Machine-learning estimates, not calculations

Crystal & Functional & Interfacial work of separation [J/m²] \\
\hline
cubic ThN(100)/orthorhombic Ti$_{6}$Ge$_{5}$(010) stack & ML-predicted r2SCAN+rVV10 & 2.21 \\